Neither calculated nor measured, every value below is a machine-learned model's estimate of what the named method would find. Some random noise has been added.

The surrogate r2SCAN value of the segregation energy (dopant energy at the best interface site minus that inside the semiconductor) for an extra Pd atom between lattice sites at the Si(111) face beneath a layer of Ag3Sb (remark: an idealized interface) is -1.56 eV.
[surrogate HSE06] The pair stabilization energy (energy saved by combining two neutral defects into a neutral complex) for one Pt atom in an interstitial position paired with the Nb_W substitutional defect at nearest-neighbour distance in bulk 2H-WSe2 is 1.8 eV.
Property: pair binding energy; system: an interstitial Li atom and the B_i defect on neighbouring sites in SiGe, ordered as zinc blende (the real alloy is random) (remark: all defects neutral); surrogate HSE06 value: about 1.0 eV.
For the first-neighbour pair formed by the Br-on-O substitution and one S atom in place of a host O atom in Sc2O3 (Ia-3), the neutral complex binding energy expected from surrogate HSE06 is 0.3 eV.
With surrogate r2SCAN, the segregation energy for Zn occupying one Si site placed at the Zr3Au-on-Si(110) interface (remark: an idealized interface) is -1.9 eV.
This section concerns F on the O sublattice with W occupying one Ti site as its nearest neighbour in rutile TiO2 (remark: all defects neutral), whose binding energy in surrogate HSE06 is 2.3 eV.
Property: segregation energy per dopant atom; system: interstitial Pt at an interface site in the CoSi2/Si(111) stack (remark: an idealized interface); surrogate r2SCAN value: -1.36 eV.
Question: For an interface between AuGa and Ge(110) containing Si on a host lattice site (remark: an idealized interface), what is the dopant segregation energy in surrogate r2SCAN? Answer: about -0.2 eV.
Property: pairwise binding energy; system: a vacancy left by a missing N atom and the La-on-Si substitution side by side in orthorhombic Si2N2O (remark: all defects neutral); surrogate HSE06 value: 3.36 eV.
In the case of the TiN(001)/Ti-ended 312 MAX-type Ti3AlC2(0001) boundary decorated with an amount of B equivalent to 0.09 ML (remark: not checked against measurements), the relaxed work of separation (impurity left on the energetically preferred surface) from surrogate r2SCAN is 2.7 J/m².
The surrogate HSE06 number for the neutral complex binding energy of the nearest-neighbour configuration of Pd at a site normally held by Si and a single Pt atom replacing Si in Si is 1.0 eV.
